Machine-learned estimates follow: all values approximate what the named method would give, and none is a calculation or measurement. Some random noise has been added.

Using ML-HSE06, we find that the pair binding energy for the Hf-on-Ge substitution in the first coordination shell of Sb occupying one O site in rutile GeO2 (remark: all defects neutral) is -0.8 eV.
The entry for Ga(010) on Ta-ended tungsten carbide-type TaN(10-11) with 6.7 atoms/nm² of O between them (remark: this method has passed no lab check, and failed one on pairs that react) records the ML-r2SCAN+rVV10 relaxed interfacial work of separation as 1.12 J/m².
Within the ML-HSE06 approximation, the neutral complex binding energy for Sb substituting for S directly beside one Be atom in place of a host W atom in bulk 2H-WS2 takes the value 1.01 eV.
With ML-r2SCAN+rVV10, the relaxed separation work (lower of the values for leaving the impurity on the film or on the substrate) for Ta(110)/Ti-ended Ti5Si3(0001) (Mn5Si3 structure) with N impurities at 1.4e15 cm⁻² between film and substrate (remark: this method has passed no lab check, and failed one on pairs that react) is 3.5 J/m².
The ML-HSE06 prediction for the association energy (energy released on pairing, with all species neutral) of the Hf-on-Sc substitution in the first coordination shell of the Sc monovacancy in Sc2O3 is 3.9 eV.
The ML-HSE06 result for the interstitial trapping energy (energy before capture minus energy after, neutral charge states throughout) of a single Li interstitial trapped by a cluster of four Bi substituted next to a vacancy in silicon is 0.71 eV.
Density functional theory with ML-r2SCAN+rVV10 puts the work of separation for the CuAu(101)/rhombohedral oxyfluoride-type YOF(0001) interface with Al at a coverage of 0.17 ML (remark: this method failed a lab check: a work of adhesion's change between two substrates) at 0.60 J/m2.
For the Cr interstitial where Hf5Ge3 meets Si(001) (remark: an idealized interface), the bulk-to-interface transfer energy (dopant energy at the best interface site minus that in the semiconductor) expected from ML-r2SCAN is -2.48 eV.
Estimated pair binding energy (energy of the isolated neutral defects minus that of the neutral pair) for cuprite Cu2O containing substitutional S on the O site and an extra N atom between lattice sites as nearest neighbours (ML-HSE06): about 0.3 eV.
The ML-r2SCAN functional places the segregation energy (final minus initial energy as the dopant leaves the semiconductor interior for the best interface site) for one Li atom in an interstitial position in the interfacial region of CoSi2/Ge(110) (remark: an idealized interface) at -0.7 eV.
ML-HSE06 | Ge (Fd-3m) containing an extra Ti atom between lattice sites attached to the vacancy-centred C4V cluster (remark: all defects neutral) | interstitial-to-cluster binding energy | 5.0 eV
